compound & symmetry & method & conduction-band effective mass [m_e] \\
\hline
CsPbBrF2 & P4mm & ML-r2SCAN & 0.52 \\
Rb(NH3)2Cl & Ibam & ML-r2SCAN+rVV10 & 0.46 \\
Ag7As(WO4)6 & R-3 & ML-r2SCAN & 1.94 \\
BTiVO6 & P4_2nm & ML-r2SCAN+U & 2.44 \\
Cd10Ga4Si3Sb4S17 & R3 & ML-r2SCAN+rVV10 & 0.28 \\
Fe3SiGeO8 & P-1 & ML-r2SCAN+rVV10 & 13.5 \\
SrCl6F2 & P-1 & ML-r2SCAN+rVV10 & 1.14 \\
K4SCl2 & I4/mmm & ML-r2SCAN+rVV10 & 0.45 \\
BaLa2Ga2Se7 & Pbam & ML-r2SCAN+rVV10 & 0.45 \\
CsYOF5 & R-3m & ML-r2SCAN & 17.1 \\
Cr3Mn2O7 & P2_1 & ML-r2SCAN+U & 5.5 \\
PrYInWO6 & Pmm2 & ML-r2SCAN+U & 0.60 \\
ordered Ba0.25Ca0.75O2 & P2_1/m & ML-r2SCAN+U & 1.04 \\
KNi(SO4)F & Pna2_1 & ML-r2SCAN+U & 27.6 \\
Cs9Sb2AsO9 & P2_1 & ML-r2SCAN & 0.72 \\
Li2YGeO3N & Ama2 & ML-r2SCAN & 0.49 \\